Estimated by a model fitted to DFT

According to surrogate HSE06, the As_O-Y_Hf pair in monoclinic HfO2 (P21/c) has an energy lowering upon pairing, As_O(+7) + Y_Hf(-1) → As_O–Y_Hf(+6) of 1.82 eV.